Estimated by a model fitted to DFT

With ML-predicted HSE06, we obtain for F on O's site next to Lu on Zr's site in monoclinic ZrO2 [P21/c] (remark: shallow levels aren't counted) a transition level ε(+/0) measured from the VBM of 0.27 eV.
With surrogate r²SCAN, we obtain for interstitial arsenic diffusion in Se1 Zn1 (2+ charge state) a migration barrier of 0.65 eV.
With ML-estimated HSE06, we obtain for the Te$_{\mathrm{O}}$–Hf$_{\mathrm{Si}}$ complex in α-quartz SiO$_2$ [P3$_2$21] (remark: shallow levels aren't counted) a transition level ε(2+/+) measured from the VBM of 1.56 eV.
Calculations on the C$_{\mathrm{i}}$–F$_{\mathrm{O}}$ complex in Hf1 O2 [Pca2$_1$] with ML-estimated HSE06 (remark: shallow levels aren't counted) yield a transition level ε(+/-) measured from the VBM of 3.47 eV.
Calculations on the Mg$_{\mathrm{Sc}}$–Be$_{\mathrm{Sc}}$ complex in C-type Sc$_2$O$_3$ with surrogate HSE06 yield an association energy (Be$_{\mathrm{Sc}}$′ + Mg$_{\mathrm{Sc}}$′ ⇌ (Be$_{\mathrm{Sc}}$-Mg$_{\mathrm{Sc}}$)′′, isolated defects minus complex) of -0.1 eV.
Calculations on the Ti$_{\mathrm{Ga}}$–Se$_{\mathrm{N}}$ complex in Ga1 N1 with ML-predicted HSE06 yield an association energy (neutral defects, isolated defects minus complex) of 0.31 eV.
With ML-predicted HSE06, we obtain for the Y$_{\mathrm{Al}}$–Sn$_{\mathrm{Al}}$ complex in α-Al$_2$O$_3$ [R$\bar{3}$c] an association energy (Sn$_{\mathrm{Al}}$′ + Y$_{\mathrm{Al}}^{×}$ + e⁻ ⇌ (Sn$_{\mathrm{Al}}$-Y$_{\mathrm{Al}}$)′′, isolated defects minus complex) of 0.37 eV.
With estimated HSE06, we obtain for the B$_{\mathrm{Al}}$–As$_{\mathrm{N}}$ complex in Al1 N1 an association energy (neutral defects, isolated defects minus complex) of 1.19 eV.